Output of a DFT surrogate for known or invented materials:

1. Ca2PrNbTi2O10 (space group P-1), (110) surface: ML-r²SCAN (remark: 4f levels left out) E_vac − E_VBM 6.32 eV